Estimates, from a fitted model

# ML-estimated longitudinal sound velocity [km·s⁻¹]
RuNb₃S₆: 5.7